Machine-learning estimates for materials that may not exist (not first-principles results):

When Ga2TiZrSi2O12 (P31c) is calculated with ML-r2SCAN+U, the m_e* in the ab plane is 8 m_0.
We ran ML-r2SCAN meta-GGA on AcLuP2O8 (P-3m1) and found that its m_e* in the ab plane is 0.6 m_0.
We ran ML-r2SCAN meta-GGA on Ta2CdSr3O9 (P-3m1) and found that its m_e* in the ab plane is 1.0 m_0.
We ran ML-r2SCAN meta-GGA on Cs2SrAgPoF10 (I4/mcm) and found that its m_e* in the ab plane is 8 m_0.
When Ti5Mo4W4O22 (R3m) is calculated with ML-r2SCAN+U, the m_e* in the ab plane is 11 m_0.
When InNaCl4 (I4_1/a) is calculated with ML-r2SCAN+rVV10, the m_e* in the ab plane is 0.5 m_0.
When MgLaGeCl (R-3m) is calculated with ML-r2SCAN+rVV10, the m_e* in the ab plane is 0.5 m_0.
When Mg3CeCrS6 (R-3c) is calculated with ML-r2SCAN+rVV10, the m_e* in the ab plane is 4 m_0.
We ran ML-r2SCAN+U on BaTcP2O8 (R-3) and found that its m_e* in the ab plane is 13 m_0.
When RbCs2SbTe4 (I-42m) is calculated with ML-r2SCAN+rVV10, the m_e* in the ab plane is 0.5 m_0.
When ScCaRbCl6 (P312) is calculated with ML-r2SCAN+U+rVV10, the m_e* in the ab plane is 26 m_0.
We ran ML-r2SCAN+rVV10 on Pb2HgBr6 (R-3m) and found that its m_e* in the ab plane is 0.5 m_0.
We ran ML-r2SCAN+rVV10 on NpTl2Cl6 (P-31m) and found that its m_e* in the ab plane is 23 m_0.
When Rh3YZn2O8 (R3m) is calculated with ML-r2SCAN meta-GGA, the m_e* in the ab plane is 0.7 m_0.
When HgNa4As2 (R-3m) is calculated with ML-r2SCAN+rVV10, the m_e* in the ab plane is 0.4 m_0.
We ran ML-r2SCAN+rVV10 on NbTaBaO6 (P3) and found that its m_e* in the ab plane is 4 m_0.